Properties predicted by machine learning (not first-principles results):

monolayer WS2 on Fe(110) was studied in ML-r²SCAN+rVV10 with HSE06 band edges (remark: this method failed a lab check), where its n-type barrier height equals 0.78 eV.

Within ML-r²SCAN+rVV10 with HSE06 band edges, GeSe monolayer contacted by Sn(100) (remark: this method failed a lab check) is found to have an n-type barrier height of 0.90 eV.

BiOCl monolayer contacted by PdTe2 was studied in ML-r²SCAN+rVV10 with HSE06 band edges (remark: this method failed a lab check), where its n-type barrier height equals 0.11 eV.

Within ML-r²SCAN+rVV10 with HSE06 band edges, MoSe2 monolayer contacted by TaC(100) (remark: this method failed a lab check) is found to have an n-type barrier height of 0.30 eV.

SnSe monolayer contacted by HfTe2 was studied in ML-r²SCAN+rVV10 with HSE06 band edges (remark: this method failed a lab check), where its n-type barrier height equals 1.44 eV.

α-In2Se3 monolayer (tetrahedral In down) contacted by Zn(0001) was studied in ML-r²SCAN+rVV10 with HSE06 band edges (remark: this method failed a lab check), where its n-type barrier height equals 0.24 eV.

Within ML-r²SCAN+rVV10 with HSE06 band edges, GaTe monolayer contacted by Tl(0001) (remark: this method failed a lab check) is found to have an n-type barrier height of 0.34 eV.

Within ML-r²SCAN+rVV10 with HSE06 band edges, h-BN monolayer contacted by Pd(110) (remark: this method failed a lab check) is found to have an n-type barrier height of 2.69 eV.

Within ML-r²SCAN+rVV10 with HSE06 band edges, SnSe2 monolayer contacted by Ag(100) (remark: this method failed a lab check) is found to have an n-type barrier height of 0.01 eV.

WSe2 monolayer contacted by Sc(0001) was studied in ML-r²SCAN+rVV10 with HSE06 band edges (remark: this method failed a lab check), where its n-type barrier height equals 0.69 eV.

Within ML-r²SCAN+rVV10 with HSE06 band edges, GeS monolayer contacted by Pt(111) (remark: this method failed a lab check) is found to have an n-type barrier height of 1.17 eV.

Within ML-r²SCAN+rVV10 with HSE06 band edges, PbI2 monolayer contacted by ZrSiSe (remark: this method failed a lab check) is found to have an n-type barrier height of 0.70 eV.

Within ML-r²SCAN+rVV10 with HSE06 band edges, MoS2 monolayer contacted by TiC(100) (remark: this method failed a lab check) is found to have an n-type barrier height of 0.49 eV.

Within ML-r²SCAN+rVV10 with HSE06 band edges, monolayer arsenene on CoSi2(111) (remark: this method failed a lab check) is found to have an n-type barrier height of 0.83 eV.

monolayer MoS2 on NiTe2 was studied in ML-r²SCAN+rVV10 with HSE06 band edges (remark: this method failed a lab check), where its n-type barrier height equals 0.54 eV.

MoSSe monolayer (Se side down) contacted by Ni(100) was studied in ML-r²SCAN+rVV10 with HSE06 band edges (remark: this method failed a lab check), where its n-type barrier height equals 0.94 eV.

Within ML-r²SCAN+rVV10 with HSE06 band edges, WS2 monolayer contacted by graphite (remark: this method failed a lab check) is found to have an n-type barrier height of 0.71 eV.

MoS2 monolayer contacted by HfSiS was studied in ML-r²SCAN+rVV10 with HSE06 band edges (remark: this method failed a lab check), where its n-type barrier height equals 0.66 eV.

α-In2Se3 monolayer (tetrahedral In down) contacted by Sb(01-12) was studied in ML-r²SCAN+rVV10 with HSE06 band edges (remark: this method failed a lab check), where its n-type barrier height equals 0.35 eV.

Within ML-r²SCAN+rVV10 with HSE06 band edges, MoSe2 monolayer contacted by Ti2CCl2 (remark: this method failed a lab check) is found to have an n-type barrier height of 0.92 eV.

SnS monolayer contacted by TaS2 was studied in ML-r²SCAN+rVV10 with HSE06 band edges (remark: this method failed a lab check), where its n-type barrier height equals 1.91 eV.

Within ML-r²SCAN+rVV10 with HSE06 band edges, BiOBr monolayer contacted by Fe(100) (remark: this method failed a lab check) is found to have an n-type barrier height of -0.70 eV.

Within ML-r²SCAN+rVV10 with HSE06 band edges, monolayer PtSe2 on TiN(100) (remark: this method failed a lab check) is found to have an n-type barrier height of 0.49 eV.

Within ML-r²SCAN+rVV10 with HSE06 band edges, Bi2Te3 monolayer contacted by Cd(0001) (remark: this method failed a lab check) is found to have an n-type barrier height of -0.80 eV.